formula & space group & functional & threshold energy for direct absorption of 1 per micrometer [eV] \\
\hline
KGaCr$_{2}$S$_{8}$ & C2/m, #12 & ML-r2SCAN shifted to the HSE06 gap & 1.6 \\
Na$_{2}$NpSi$_{3}$O$_{9}$ & P6$_{3}$/m, #176 & ML-r2SCAN shifted to the HSE06 gap & 4.4 \\
C$_{2}$Tl$_{6}$CoO$_{6}$ & P2$_{1}$/c, #14 & ML-r2SCAN+U+rVV10 shifted to the HSE06 gap & 2.1 \\
C$_{20}$Br$_{8}$F$_{12}$P$_{2}$O$_{8}$Ru$_{2}$ & P$\bar{1}$, #2 & ML-r2SCAN+rVV10 shifted to the HSE06 gap & 3.2 \\
SrPH & R3m, #160 & ML-r2SCAN+rVV10 shifted to the HSE06 gap & 2.6 \\
SrAl$_{6}$Ga$_{3}$P$_{9}$ & P1, #1 & ML-r2SCAN+rVV10 shifted to the HSE06 gap & 2.2 \\
Rb$_{3}$Sr$_{2}$Li$_{3}$Al$_{6}$Cd$_{4}$Cl$_{36}$ & R$\bar{3}$, #148 & ML-r2SCAN shifted to the HSE06 gap with spin–orbit coupling & 5.5 \\
Na$_{6}$Ca$_{3}$Zn$_{2}$Cd$_{4}$S$_{12}$ & C2/m, #12 & ML-r2SCAN+rVV10 shifted to the HSE06 gap & 3.1 \\
Hf6CrCu3Te8Se7O47 & P-1 & ML-r2SCAN shifted to the HSE06 gap & 4.1 \\
Rb9Sb4As2Br27 & C2/m & ML-r2SCAN+rVV10 shifted to the HSE06 gap & 2.3 \\
Ag$_{2}$PbF$_{4}$ & P$\bar{3}$m1, #164 & ML-r2SCAN shifted to the HSE06 gap & 4.1 \\
RhCeNa$_3$Br$_7$Cl$_2$ & P-1 & ML-r2SCAN+U+rVV10 shifted to the HSE06 gap & 3.2 \\